| crystal | space group | functional | plasma frequency [eV] |
|---|---|---|---|
| Zr2Au3Al intermetallic | Fmmm | ML-r2SCAN meta-GGA | 4.41 |
| Au5 Ga12 Ge8 Pd10 | C2221 | ML-r2SCAN meta-GGA | 4.10 |
| Ba5Ag2 intermetallic | P31m | ML-r2SCAN meta-GGA | 1.37 |
| Zr5Ir2In4 intermetallic | Pbam | ML-r2SCAN meta-GGA | 2.61 |